YAl₄N₅ (space group #65), temperature: 300; ML-DFT-r2SCAN; isotropic average of the lattice thermal conductivity tensor at 300 K without isotopic disorder (phonon Boltzmann equation, r2SCAN meta-GGA) 15.3 W m⁻¹ K⁻¹
BiAuHfTe4 (space group Cc), temperature: 300; ML-r²SCAN+rVV10; isotropic average of the lattice thermal conductivity tensor at 300 K without isotopic disorder (phonon Boltzmann equation, r2SCAN meta-GGA) 0.75 W m⁻¹ K⁻¹
Pr₂Hf₂O₇ pyrochlore, temperature: 300; ML-DFT-r2SCAN; isotropic average of the lattice thermal conductivity tensor at 300 K without isotopic disorder (phonon Boltzmann equation, r2SCAN meta-GGA) 2.13 W m⁻¹ K⁻¹
Mg₂Be₃Cd₁₅Se₂₀ (space group #215); ML-DFT-r2SCAN; isotropic average of the lattice thermal conductivity tensor at 300 K without isotopic disorder (phonon Boltzmann equation, r2SCAN meta-GGA) 4.0 W m⁻¹ K⁻¹
Ca₂ZnAsN (space group #6); ML-r²SCAN+rVV10; isotropic average of the lattice thermal conductivity tensor at 300 K without isotopic disorder (phonon Boltzmann equation, r2SCAN meta-GGA) 4.8 W m⁻¹ K⁻¹
Ba3Ga(BO3)3 (space group R-3), at 300 K; ML-DFT-r2SCAN; lattice thermal conductivity without isotope scattering 2.98 W m⁻¹ K⁻¹
Y₂Bi₄S₉ (space group #186), temperature: 300 K; ML-DFT-r2SCAN; lattice thermal conductivity without isotope scattering 1.21 W m⁻¹ K⁻¹
Sr2MnHfO6 (space group Fm-3m); ML-DFT-r2SCAN; isotropic average of the lattice thermal conductivity tensor at 300 K without isotopic disorder (phonon Boltzmann equation, r2SCAN meta-GGA) 7.4 W m⁻¹ K⁻¹
sodium bismuth sulfide (space group #92), temperature: 300 K; ML-r²SCAN+rVV10; lattice thermal conductivity without isotope scattering 1.35 W m⁻¹ K⁻¹
ZnCoFe₄O₈ (space group #8), temperature: 300 K; ML-r²SCAN+U; lattice thermal conductivity without isotope scattering 17.9 W m⁻¹ K⁻¹
rubidium carbodiimide (space group #12); ML-DFT-r2SCAN; isotropic average of the lattice thermal conductivity tensor at 300 K without isotopic disorder (phonon Boltzmann equation, r2SCAN meta-GGA) 1.51 W m⁻¹ K⁻¹
SrGe₂O₅ (space group #15), temperature: 300 K; ML-DFT-r2SCAN; lattice thermal conductivity without isotope scattering 5.2 W m⁻¹ K⁻¹
Al2In2Fe2O9 (space group P-3c1); ML-DFT-r2SCAN; isotropic average of the lattice thermal conductivity tensor at 300 K without isotopic disorder (phonon Boltzmann equation, r2SCAN meta-GGA) 9.4 W m⁻¹ K⁻¹
CsGeB3O7 (space group Pna21), at 300 K; ML-DFT-r2SCAN; lattice thermal conductivity without isotope scattering 1.15 W m⁻¹ K⁻¹
Li₃HTe (space group #194); ML-DFT-r2SCAN; isotropic average of the lattice thermal conductivity tensor at 300 K without isotopic disorder (phonon Boltzmann equation, r2SCAN meta-GGA) 2.38 W m⁻¹ K⁻¹
MnFeGeO₆ (space group #102), temperature: 300 K; ML-r²SCAN+U; lattice thermal conductivity without isotope scattering 19.8 W m⁻¹ K⁻¹
Zn₂CdSnP₄Se (space group #11), temperature: 300; ML-r²SCAN+rVV10; isotropic average of the lattice thermal conductivity tensor at 300 K without isotopic disorder (phonon Boltzmann equation, r2SCAN meta-GGA) 3.8 W m⁻¹ K⁻¹
Lu₂Ti₂Zn₂Ga₄O₁₅ (space group #5), temperature: 300 K; ML-DFT-r2SCAN; lattice thermal conductivity without isotope scattering 5.5 W m⁻¹ K⁻¹
K₂YbMgAs₂ (space group #115), temperature: 300 K; ML-r²SCAN+rVV10; lattice thermal conductivity without isotope scattering 2.39 W m⁻¹ K⁻¹
IrPTe (space group P21/c), temperature: 300; ML-r²SCAN+rVV10; isotropic average of the lattice thermal conductivity tensor at 300 K without isotopic disorder (phonon Boltzmann equation, r2SCAN meta-GGA) 35 W m⁻¹ K⁻¹
SrPb₂S₃ (space group #62); ML-r²SCAN+rVV10; isotropic average of the lattice thermal conductivity tensor at 300 K without isotopic disorder (phonon Boltzmann equation, r2SCAN meta-GGA) 1.28 W m⁻¹ K⁻¹
Ba3Sr3Fe3RhO12 (space group R-3), at 300 K; ML-r²SCAN+U; lattice thermal conductivity without isotope scattering 2.36 W m⁻¹ K⁻¹
SrHfSi₃O₉ (space group #188); ML-DFT-r2SCAN; isotropic average of the lattice thermal conductivity tensor at 300 K without isotopic disorder (phonon Boltzmann equation, r2SCAN meta-GGA) 3.03 W m⁻¹ K⁻¹
SbRhSe (space group #61), temperature: 300 K; ML-DFT-r2SCAN; lattice thermal conductivity without isotope scattering 14.0 W m⁻¹ K⁻¹